Values estimated by a neural network for materials that may not exist (not first-principles results):

Pb4ZrGe3O12 in No. 107, neutral vacant Ge site (VGe), germanium chemical potential at its upper limit / ML-r2SCAN meta-GGA / change in total magnetic moment 0.2 Bohr magnetons
Si3GePt4O16 in No. 40, neutral vacant Ge site (VGe), germanium chemical potential at its upper limit / ML-r2SCAN meta-GGA / change in total magnetic moment 1.4 Bohr magnetons
Ca2Zn5B4 in No. 69, neutral vacant Zn site (VZn), zinc chemical potential at its upper limit / ML-r2SCAN meta-GGA / change in total magnetic moment 0.0 Bohr magnetons
Ba2AgIn in No. 123, neutral vacant Ag site (VAg), silver chemical potential at its upper limit / ML-r2SCAN meta-GGA / change in total magnetic moment 0.0 Bohr magnetons
YPdGa4 in Cmcm, neutral Ga vacancy, Ga-rich / ML-r2SCAN meta-GGA / change in total magnetic moment 0.0 Bohr magnetons
CaMg6Si2 in No. 123, neutral vacant Ca site (VCa), calcium chemical potential at its upper limit / ML-r2SCAN meta-GGA / change in total magnetic moment 0.0 Bohr magnetons
Mg7MnGa5Ni3 in No. 143, neutral vacant Ni site (VNi), nickel chemical potential at its upper limit / ML-r2SCAN meta-GGA / change in total magnetic moment 0.0 Bohr magnetons
AcTaZnIr in No. 216, neutral vacant Ta site (VTa), tantalum chemical potential at its upper limit / ML-r2SCAN meta-GGA / change in total magnetic moment -0.1 Bohr magnetons
TiN in P63/mmc, neutral N vacancy, N-rich / ML-r2SCAN meta-GGA / change in total magnetic moment 0.0 Bohr magnetons
Ba3Sc4O9 in No. 166, neutral vacant Sc site (VSc), scandium chemical potential at its upper limit / ML-r2SCAN meta-GGA / change in total magnetic moment 1.1 Bohr magnetons
Ti2Al2N3 in Pmm2, neutral N vacancy, N-rich / ML-r2SCAN meta-GGA / change in total magnetic moment 0.0 Bohr magnetons
Y3PtBa3Sn2 in No. 189, neutral vacant Pt site (VPt), platinum chemical potential at its upper limit / ML-r2SCAN meta-GGA / change in total magnetic moment 0.0 Bohr magnetons
barium germanate in No. 2, neutral vacant Ge site (VGe), germanium chemical potential at its upper limit / ML-r2SCAN meta-GGA / change in total magnetic moment 0.0 Bohr magnetons
MgO in I-42d, neutral Mg vacancy, Mg-rich / ML-r²SCAN+rVV10 / change in total magnetic moment 2.2 Bohr magnetons
V15Si7B2 in No. 166, neutral vacant vanadium site (Va(V)), vanadium chemical potential at its upper limit / ML-r2SCAN meta-GGA / change in total magnetic moment 0.0 Bohr magnetons
V4Mo2Ge in No. 227, neutral vacant Ge site (Va(Ge)), germanium chemical potential at its upper limit / ML-r2SCAN meta-GGA / change in total magnetic moment 0.0 Bohr magnetons
Y2CuO4 in No. 139, neutral vacant Y site (VY), yttrium chemical potential at its upper limit / ML-r2SCAN meta-GGA / change in total magnetic moment 1.0 Bohr magnetons
Cs3RbTl2F6 in No. 12, neutral vacant Cs site (VCs), cesium chemical potential at its upper limit / ML-r2SCAN meta-GGA / change in total magnetic moment 1.0 Bohr magnetons
Ga4(As2S6)3 in C2, neutral Ga vacancy, Ga-rich / ML-r²SCAN+rVV10 / change in total magnetic moment 1.0 Bohr magnetons
LaCoGe3 in No. 107, neutral vacant La site (VLa), lanthanum chemical potential at its upper limit / ML-r2SCAN meta-GGA / change in total magnetic moment 0.0 Bohr magnetons
distrontium silicide in No. 225, neutral vacant Sr site (VSr), strontium chemical potential at its upper limit / ML-r2SCAN meta-GGA / change in total magnetic moment 0.2 Bohr magnetons
MnFeGe in P-3m1, neutral Fe vacancy, Fe-rich / ML-r2SCAN meta-GGA / change in total magnetic moment -0.7 Bohr magnetons
ScRhGe4 in No. 55, neutral vacant Rh site (VRh), rhodium chemical potential at its upper limit / ML-r2SCAN meta-GGA / change in total magnetic moment 0.0 Bohr magnetons
AgCdGaTe3 in Cm, neutral Te vacancy, Te-rich / ML-r2SCAN meta-GGA / change in total magnetic moment 0.0 Bohr magnetons
Y4In5Re49Os7 in No. 225, neutral vacant Re site (VRe), rhenium chemical potential at its upper limit / ML-r2SCAN meta-GGA / change in total magnetic moment 0.0 Bohr magnetons
CaHf2InIr2Ru in No. 156, neutral vacant Ir site (VIr), iridium chemical potential at its upper limit / ML-r2SCAN meta-GGA / change in total magnetic moment 0.0 Bohr magnetons
Ca2Mg2As3 in No. 12, neutral vacant Ca site (VCa), calcium chemical potential at its upper limit / ML-r2SCAN meta-GGA / change in total magnetic moment 0.0 Bohr magnetons
Sr3Cu8Zn3 in Immm, neutral Cu vacancy, Cu-rich / ML-r2SCAN meta-GGA / change in total magnetic moment 0.0 Bohr magnetons
CaTa4O11 in P6322, neutral O vacancy, O-rich / ML-r2SCAN meta-GGA / change in total magnetic moment 0.0 Bohr magnetons
La3Rh in No. 62, neutral vacant Rh site (VRh), rhodium chemical potential at its upper limit / ML-r2SCAN meta-GGA / change in total magnetic moment 0.0 Bohr magnetons
Zr15Nb3Tl4C16 in No. 15, neutral vacant C site (VC), carbon chemical potential at its upper limit / ML-r2SCAN meta-GGA / change in total magnetic moment 0.0 Bohr magnetons
YCu3C6N8O3 in No. 19, neutral vacant O site (VO), oxygen chemical potential at its upper limit / ML-r2SCAN meta-GGA / change in total magnetic moment 0.0 Bohr magnetons